Estimates for ideal, clean interfaces

We ran surrogate r2SCAN+rVV10 on the Ir(111)/N-terminated Ti3AlN(001) (antiperovskite structure) interface (remark: this method has passed no lab check, and failed one on pairs that react) and found that its interfacial work of separation is 4.63 J/m^2.